Surrogate-model predictions

Within ML-r2SCAN+rVV10, MgS (100) with a TiRu (111) overlayer (remark: this method failed a lab check: work of separation) is found to have a W_sep of 1.91 J/m^2. Within ML-r2SCAN+rVV10, SrBiO3 (011) with a CsBr (110) overlayer is found to have a W_sep of 0.38 J/m^2. Within ML-r2SCAN+rVV10, PtSi (100) with a TaSe3 (10-1) overlayer is found to have a W_sep of 0.68 J/m^2. Co2AlSi2 (11-20) with a Hf3AlN (010) overlayer was studied in ML-r2SCAN+rVV10, where its W_sep equals 4.25 J/m^2. Within ML-r2SCAN+rVV10, Ni3P (110) with a ScB2 (10-11) overlayer is found to have a W_sep of 3 J/m^2. NiSb (10-10) with a Ni (111) overlayer was studied in ML-r2SCAN+rVV10, where its W_sep equals 2.35 J/m^2. Pnma PdSi(011) on P4/mmm CuAu(101) was studied in ML-r2SCAN+rVV10, where its W_sep equals 2.42 J/m^2. Within ML-r2SCAN+rVV10, SrY2O4 (100) with a Cu (111) overlayer (remark: this method failed a lab check: work of separation) is found to have a W_sep of 0.79 J/m^2. Within ML-r2SCAN+rVV10, ZrRu (110) with a Nb5N6 (0001) overlayer is found to have a W_sep of 2.85 J/m^2. ZnRh2O4 (110) with a Fe3O4 (110) overlayer was studied in ML-r2SCAN+rVV10 (remark: this method failed a lab check: work of separation), where its W_sep equals 2.54 J/m^2. Mg3Nb6O11 (01-12) with a CoSi (100) overlayer was studied in ML-r2SCAN+rVV10 (remark: this method failed a lab check: work of separation), where its W_sep equals 2.01 J/m^2. Within ML-r2SCAN+rVV10, PbSe (100) with a Ta3Al2C (100) overlayer (remark: this method failed a lab check: work of separation) is found to have a W_sep of 1.75 J/m^2. Within ML-r2SCAN+rVV10, LaTe (100) with a V3S (110) overlayer is found to have a W_sep of 1.36 J/m^2. Within ML-r2SCAN+rVV10, SrTe (100) with a LaH2 (111) overlayer (remark: this method failed a lab check: work of separation) is found to have a W_sep of 0.68 J/m^2. Within ML-r2SCAN+rVV10, Ag(001) on MoN-ended MoN(11−20) (δ-MoN structure) (remark: this method has passed no lab check, and failed one on pairs that react) is found to have a W_sep of 2.24 J/m^2. Pd3S (001) with a Ta6S (001) overlayer was studied in ML-r2SCAN+rVV10, where its W_sep equals 4.65 J/m^2. SrH2 (011) with a Mg (0001) overlayer was studied in ML-r2SCAN+rVV10 (remark: this method failed a lab check: work of separation), where its W_sep equals 0.68 J/m^2. BaF2 (111) with a TiAl (101) overlayer was studied in ML-r2SCAN+rVV10 (remark: this method failed a lab check: work of separation), where its W_sep equals 0.69 J/m^2. KCuO2 (010) with an YN (100) overlayer was studied in ML-r2SCAN+rVV10, where its W_sep equals 0.57 J/m^2. Fm-3m ScB12(100) on Pm-3m TbMg(110) was studied in ML-r2SCAN+rVV10, where its W_sep equals 3.13 J/m^2. Within ML-r2SCAN+rVV10, TaB2 (10-11) with a ZrMo2 (110) overlayer is found to have a W_sep of 4.18 J/m^2. Within ML-r2SCAN+rVV10, P63/mmc NbSe2(0001) on Pm-3m TiRe(111) is found to have a W_sep of 2.51 J/m^2. Within ML-r2SCAN+rVV10, Pm-3m ThTe(100) on F-43m BeTe(110) (remark: this method failed a lab check: work of separation) is found to have a W_sep of 2.09 J/m^2. SiO2 (001) (P4_12_12) with a CaO (100) overlayer was studied in ML-r2SCAN+rVV10, where its W_sep equals 2.56 J/m^2.